Estimates, from a fitted model

# ML-estimated band gap E_g [electron volts]; ML-estimated shear modulus [gigapascals]; ML-estimated enthalpy of formation [eV atom⁻¹]; ML-estimated elastic modulus [GPa]
SmBaInO4, 4.07 59 -2.95 149
Ca₄LaAl₃O₁₀, 6.26 60 -3.46 154
Ag₂ZnSn₀.₁Ge₀.₉S₄, 2.44 20.4 -0.49 56
Pr₂SiSe₅, 1.84 27.3 -1.59 70
Cd₀.₈Mn₀.₂PSe₃, 2.10 14.3 -0.44 36.7
InCd₄As₁.₅₃Br₄.₄₇, 2.22 11.7 -0.72 30.6
Sm₂CuSe₂S₂O₁₄, 3.35 28.0 -1.98 71
ZnIn₀.₉₈Al₀.₀₂GaTe₄, 1.56 19.1 -0.47 48.1
Zn₀.₈₉Co₀.₁₁S [P6₃mc, No. 186], 3.12 31.9 -0.96 86
Ag₀.₇Cu₀.₃BiP₂Se₆, 1.33 13.1 -0.21 33.8
Cd₀.₀₃Ga₀.₉₇Te₀.₀₁As₀.₉₉, 1.35 43.3 -0.39 105
Ba₂LaGaTe₅, 1.15 16.3 -1.51 42.3
ZrW₂O₇.₃₆S₀.₆₄, 3.46 27.1 -2.48 74
CsAu₀.₉₇Ag₀.₀₃, 2.33 7.4 -0.32 19.4
ErBiMo2O9, 2.83 35.1 -2.27 91
Cu₂Sn₀.₉HgGe₀.₁Se₄, 0.59 20.9 -0.32 55
GdH₂NCl₅, 4.49 8.4 -1.35 21.5
Cs₀.₇₅Rb₁.₂₅AgAsS₄, 2.17 8.3 -0.74 21.3
Zn₀.₉₄Mg₀.₀₆InGaTe₄, 1.55 18.5 -0.48 46.6
Cs6Sm0.02Dy20.98Se34Cl, 1.79 21.4 -2.05 55
Na₃GdCl₆, 5.71 10.8 -2.31 27.5
Sn₀.₀₅Ti₀.₉₅O₂, 3.22 97 -3.20 254
Bi₀.₉₆H₀.₀₄FeO₃, 2.21 41.0 -1.48 109
BaZn₂S₃, 3.35 30.3 -1.51 77
Fe(NCO)2, 3.38 20.2 -0.57 52
Na0.25K0.75SmS2, 3.50 26.7 -2.11 65
Sn₂SbS₁.₇Se₀.₃I₃, 1.57 10.1 -0.40 24.7
La₂TiS₅, 1.34 37.4 -2.12 95
Ag₂NiSnSe₄, 0.85 14.0 -0.28 38.7
K₆Li₂MnH₂₄W₆O₃₆, 3.13 14.0 -1.66 35.1
BaH₄P₂O₈ [P2₁/c, No. 14], 7.44 19.1 -2.18 47.9
Cs₀.₆Rb₀.₄Tl₀.₉Cl₃, 2.61 7.1 -1.50 18.7